# Predictions of a model fitted to DFT for real and hypothetical materials (not calculations)

## Sc15Te2SeS12 (Immm, #71)
ML-r2SCAN results
elastic stiffness constant C11: 175 GPa